ML estimates (not simulated directly)

At the ML-r2SCAN+rVV10 level, Zr0.56Si0.27Al0.17O1.91 glass (remark: a learned potential made the glass) shows a formation energy per atom of -3.38 eV per atom.

According to ML-r2SCAN+rVV10, zirconium lithium oxynitride glass (Li/(Zr+Li) = 0.41, N/(N+O) = 0.4) (remark: a learned potential made the glass) has a formation energy per atom of -2.49 eV per atom.

At the ML-r2SCAN+rVV10 level, Te0.82Lu0.11Ba0.07O1.88 glass (remark: a learned potential made the glass) shows a formation energy per atom of -1.48 eV per atom.

According to ML-r2SCAN+rVV10, Zr0.58Te0.42 glass (remark: a learned potential made the glass) has a formation energy per atom of -0.66 eV per atom.

According to ML-r2SCAN+rVV10, amorphous Si49N24H27 at 2.407 g/cm³ (remark: a learned potential made the glass) has a formation energy per atom of -0.32 eV per atom.

According to ML-r2SCAN+rVV10, amorphous W64P31Si5 oxide (remark: a learned potential made the glass) has a formation energy per atom of -2.24 eV per atom.

At the ML-r2SCAN level, amorphous Fe82P12Ge6 (remark: a learned potential made the glass) shows a formation energy per atom of -0.03 eV per atom.

At the ML-r2SCAN+rVV10 level, Ta0.71B0.17Pb0.12O2.15 glass (remark: a learned potential made the glass) shows a formation energy per atom of -2.82 eV per atom.

According to ML-r2SCAN+rVV10, C0.8N0.11B0.09 glass (2.801 g/cc) (remark: a learned potential made the glass) has a formation energy per atom of 0.40 eV per atom.

At the ML-r2SCAN level, non-crystalline Fe0.66Zr0.29B0.05 (remark: a learned potential made the glass) shows a formation energy per atom of 0.03 eV per atom.

According to ML-r2SCAN+rVV10, Se0.44Ga0.27La0.19Sb0.1 glass (remark: a learned potential made the glass) has a formation energy per atom of -0.98 eV per atom.

According to ML-r2SCAN+rVV10, amorphous C64H36 at 2.476 g/cm³ (remark: a learned potential made the glass) has a formation energy per atom of 0.30 eV per atom.

At the ML-r2SCAN+rVV10 level, lanthanum aluminum boron oxynitride glass (Al/(La+Al+B) = 0.13, B/(La+Al+B) = 0.05, N/(N+O) = 0.12) (remark: a learned potential made the glass) shows a formation energy per atom of -3.30 eV per atom.

At the ML-r2SCAN+rVV10 level, hafnium silicon oxynitride glass (Si/(Hf+Si) = 0.43, N/(N+O) = 0.27) (remark: a learned potential made the glass) shows a formation energy per atom of -2.80 eV per atom.

According to ML-r2SCAN+rVV10, Sn0.61Mg0.21Ge0.18O1.79 glass (remark: a learned potential made the glass) has a formation energy per atom of -1.93 eV per atom.

At the ML-r2SCAN+rVV10 level, Ge0.65Ti0.27Y0.08O1.96 glass (remark: a learned potential made the glass) shows a formation energy per atom of -2.30 eV per atom.